Calculated results with some random noise added

Compound & Symmetry & System & Theory & Donor ionization energy (0/+) [eV] \\
\hline
wurtzite GaN & P6$_3$mc & (H$_{i}$–N$_{i}$) defect complex & approximate HSE06 & 1.4 \\